formula  space group  case  method  energy of formation [eV]
ScTi4Se8  R-3m  neutral Sc vacancy, Sc-rich  ML-DFT (r2SCAN)  4.04
LiPaSeS2  P2_1/m  neutral vacant Li site (VLi), Li-rich  ML-r²SCAN+rVV10  3.20
TaPd2Cr  I4/mmm  neutral vacant Cr site (VCr), Cr-rich  ML-DFT (r2SCAN)  1.32
LaIrCa  Pnma  neutral vacant Ir site (VIr), Ir-rich  ML-DFT (r2SCAN)  1.91
CoFeSe3  Pmn2_1  neutral vacant Co site (VCo), Co-rich  ML-r²SCAN+rVV10  1.24
CaCu3Ru4O12  Im-3  neutral Ca vacancy, Ca-rich  ML-DFT (r2SCAN)  5.93
CrGeSbO6  P4_2nm  neutral vacant O site (VO), O-rich  ML-r²SCAN+U  4.28
olivine lithium zinc bromide  -  neutral vacant Zn site (VZn), Zn-rich  ML-DFT (r2SCAN)  4.41
Pb2Ag2MgO2S2  I4/mmm  neutral vacant O site (VO), O-rich  ML-DFT (r2SCAN)  3.75
HfPtZn2  Cmcm  neutral vacant Zn site (VZn), Zn-rich  ML-DFT (r2SCAN)  1.25
Cu2CaGeS4  I-42m  neutral vacant Cu site (VCu), Cu-rich  ML-DFT (r2SCAN)  0.41
NaSr3SiS3  P-1  neutral vacant S site (VS), S-rich  ML-DFT (r2SCAN)  5.02
SrAuIn  Pnma  neutral vacant Au site (VAu), Au-rich  ML-DFT (r2SCAN)  1.75
CaMgGeIn3  Pmma  neutral vacant Mg site (VMg), Mg-rich  ML-DFT (r2SCAN)  0.56
Y8C3OSe3  R-3m  neutral vacant Y site (VY), Y-rich  ML-DFT (r2SCAN)  2.55
Sc5Hf3  Pmm2  neutral Hf vacancy, Hf-rich  ML-DFT (r2SCAN)  2.23